Estimated by a model fitted to DFT

At the estimated r2SCAN+rVV10 level, the Si2N2O (010)–Sb (0001) interface (remark: this method failed its lab check) shows a W_sep of 0.52 J/m2.